Surrogate-model predictions

According to surrogate r2SCAN+rVV10, cubic GaAs(110) with a 1:2 ordered perovskite Ba3MgNb2O9(10-12) overlayer has a work of separation W_sep of 0.92 J/m^2.
At the surrogate r2SCAN+rVV10 level, AlB2-type ThNi2(10-11) with a tetragonal Hf2Si(101) overlayer shows a work of separation W_sep of 3.41 J/m^2.
At the surrogate r2SCAN+rVV10 level, cubic LaS(100) with a tetragonal Nb3B2(100) overlayer shows a work of separation W_sep of 1.84 J/m^2.
At the surrogate r2SCAN+rVV10 level, P63/mmc WB2(0001) on Fm-3m TiN(100) shows a work of separation W_sep of 3.04 J/m^2.
At the surrogate r2SCAN+rVV10 level, I4/mmm SrGa4(103) on P63/mmc LaSeF(10-10) (remark: this method failed a lab check: work of separation) shows a work of separation W_sep of 0.55 J/m^2.
At the surrogate r2SCAN+rVV10 level, cubic ZnS(111)B with a rhombohedral Sb(0001) overlayer (remark: this method failed a lab check: work of separation) shows a work of separation W_sep of 0.42 J/m^2.
At the surrogate r2SCAN+rVV10 level, orthorhombic Ir2Si(100) with a cubic HoTl(110) overlayer shows a work of separation W_sep of 3.93 J/m^2.
At the surrogate r2SCAN+rVV10 level, cubic TlBr(110) with an antifluorite Ir2P(100) overlayer (remark: this method failed a lab check: work of separation) shows a work of separation W_sep of 1.29 J/m^2.
At the surrogate r2SCAN+rVV10 level, monoclinic Zn3Mo2O9(001) with a cubic Laves phase LuIr2(100) overlayer (remark: this method failed a lab check: work of separation) shows a work of separation W_sep of 2.1 J/m^2.
According to surrogate r2SCAN+rVV10, Ga(010) in contact with rock salt-structured NbC(001) (remark: this method has passed no lab check, and failed one on pairs that react) has a work of separation W_sep of 1.57 J/m^2.
According to surrogate r2SCAN+rVV10, P63/mcm Zr5Si3(0001) on P63/mcm Sc5Si3(0001) has a work of separation W_sep of 3.67 J/m^2.
According to surrogate r2SCAN+rVV10, orthorhombic AuSn4(001) with a cubic MgPd(110) overlayer has a work of separation W_sep of 1.7 J/m^2.
At the surrogate r2SCAN+rVV10 level, orthorhombic PdGe(111) with an α-Ti2Se(100) overlayer shows a work of separation W_sep of 2.77 J/m^2.
At the surrogate r2SCAN+rVV10 level, Fm-3m Au(100) on C2/m CuAl(001) shows a work of separation W_sep of 3.14 J/m^2.
According to surrogate r2SCAN+rVV10, orthorhombic CsPbBr3(010) with a tetragonal PbClF(001) overlayer has a work of separation W_sep of 0.33 J/m^2.
At the surrogate r2SCAN+rVV10 level, tetragonal Sr4As2O(001) with a cubic TiC(100) overlayer (remark: this method failed a lab check: work of separation) shows a work of separation W_sep of 0.7 J/m^2.